Surrogate-model predictions

Q: What does ML-estimated HSE06 give for Fe on the Hf sublattice and interstitial C on neighbouring sites in monoclinic HfO2?
A: The binding energy (attraction positive) for Fe_Hf(-2) + C_i(-2) → Fe_Hf–C_i(-4) is -0.4 eV.

Q: What does ML-estimated r2SCAN give for I substituting Si and migrating via a Si vacancy carrying total charge 0 in SiC (F-43m) (3C)?
A: The migration energy is 5.06 eV.

Q: What does ML-estimated HSE06 give for a complex of C occupying one Zr site and W occupying one Zr site at nearest-neighbour separation in monoclinic ZrO2 (remark: shallow levels aren't counted)?
A: The energy of the +2/+1 transition above the valence band top is 3.2 eV.